Calculated results with some random noise added

Within approximate DFT (r2SCAN), diffusion of the Si_Zn-V_Zn complex in ZnO (zinc oxide) (charge state 0) is found to have a migration barrier (within the (0 0 1) plane) of 1.93 eV.
Al hopping between interstitial positions in ZnSe (zinc selenide) (charge state +3) was studied in approximate DFT (r2SCAN) (remark: In r2SCAN a form with the displaced host atom further from the guest, or the host further rearranged, lies up to 0.2 eV below the lowest compact form), where its migration barrier (in all three dimensions) equals 1.17 eV.
Within approximate DFT (r2SCAN), Zr hopping between interstitial positions in bixbyite yttrium oxide (charge state +2) (remark: If the spin changes on the way, to 2 unpaired electrons, the barrier in r2SCAN could be as low as 2.01 eV; If the spin changes on the way, to 2 unpaired electrons, the barrier in HSE06 could be as low as 1.94 eV) is found to have a migration barrier (in all three dimensions) of 2.44 eV.
Within approximate DFT (r2SCAN), Na hopping between interstitial positions in fluorite-type calcium fluoride (charge state +1) is found to have a migration barrier (in all three dimensions) of 2.35 eV.
Within approximate DFT (r2SCAN), diffusion of the S_O-V_O complex in zircon-type hafnium silicate (charge state +2) is found to have a migration barrier (in all three dimensions) of 2.76 eV.
Within approximate hybrid DFT (HSE06), Mn hopping between interstitial positions in zinc-blende boron nitride (charge state +2, unpaired electrons: 1) (remark: If the spin changes on the way, to 3 unpaired electrons, the barrier in r2SCAN could be as low as 2.72 eV; If the spin changes on the way, to 3 unpaired electrons, the barrier in HSE06 could be as low as 2.59 eV) is found to have a migration barrier (in all three dimensions) of 3.23 eV.
Ta hopping between interstitial positions in zinc-blende ZnS (charge state +4, unpaired electrons: 1) was studied in approximate hybrid DFT (HSE06) (remark: In r2SCAN a form with the displaced host atom further from the guest, or the host further rearranged, lies up to 0.2 eV below the lowest compact form), where its migration barrier (in all three dimensions) equals 1.35 eV.
Mn hopping between interstitial positions in ordered ferroelectric Hf0.5Zr0.5O2 (charge state +3, unpaired electrons: 4) was studied in approximate hybrid DFT (HSE06), where its migration barrier (along [1 0 0]) equals 2.29 eV.
Within approximate hybrid DFT (HSE06), Br migration by the interstitial mechanism in GeO2 (P42/mnm) (rutile, charge -1) is found to have a migration barrier (in all three dimensions) of 1.33 eV.
Within approximate DFT (r2SCAN), diffusion of the La_B-V_B complex in zinc-blende boron arsenide (charge state -3) is found to have a migration barrier (in all three dimensions) of 3.36 eV.
Within approximate hybrid DFT (HSE06), P hopping between interstitial positions in GaSb (gallium antimonide) (charge state -1) (remark: The final single points moved r2SCAN's barrier by +0.25 eV, so it depends on the k-points, or on which electronic state a run finds) is found to have a migration barrier (in all three dimensions) of 1.3 eV.
S migration by the vacancy mechanism in Y3Al5O12 (Ia-3d) (garnet, on O's site, paired with a vacancy of O, charge 0) was studied in approximate DFT (r2SCAN) (remark: At the highest saddle the closed shell isn't the lowest electronic state), where its migration barrier (along [1 -1 -1]) equals 3.05 eV.
Within approximate DFT (r2SCAN), diffusion of the S_Si-V_Si complex in Si (silicon) (charge state +1, unpaired electrons: 1) (remark: The lowest form's or the saddle's largest moves, in the smaller cell and then in HSE06, add up to over 0.8 Å, so HSE06's value is less sure) is found to have a migration barrier (in all three dimensions) of 1.85 eV.
Within approximate DFT (r2SCAN), Cl hopping between interstitial positions in 4H-silicon carbide (charge state -1) is found to have a migration barrier (within the (0 0 1) plane) of 1.3 eV.
Li hopping between interstitial positions in tetragonal strontium titanate (charge state +1) was studied in approximate hybrid DFT (HSE06), where its migration barrier (in all three dimensions) equals 1.15 eV.
Within approximate DFT (r2SCAN), diffusion of the Mo_Ag-V_Ag complex in Ag (silver) is found to have a migration barrier (in all three dimensions) of 0.67 eV.